Surrogate-model predictions

Calculations on interstitial phosphorus diffusion in zinc-blende CdTe [F-43m, No. 216] (charge state +1) with ML-predicted r²SCAN yield a migration barrier of 0.62 eV. With ML-predicted r²SCAN, we obtain for interstitial cobalt diffusion in monoclinic ZrO2 [P21/c, No. 14] (charge state +3) a migration barrier of 3.19 eV. With ML-predicted r²SCAN, we obtain for In migration by the interstitial mechanism in HfO2 [P21/c] (monoclinic, charge +3) a migration barrier of 2.36 eV. Calculations on W migration by the interstitial mechanism in In2O3 [Ia-3] (bixbyite, charge +1) with ML-r²SCAN yield a migration barrier of 1.62 eV. With ML-predicted r²SCAN, we obtain for vacancy-mediated arsenic diffusion on the oxygen sublattice in tetragonal SrTiO3 [I4/mcm, No. 140] (charge state +1) a migration barrier of 1.5 eV.